TaBO2 (R-3m); ML-r2SCAN+U (remark: without LO-TO splitting); highest zone-center phonon frequency 1047 cm⁻¹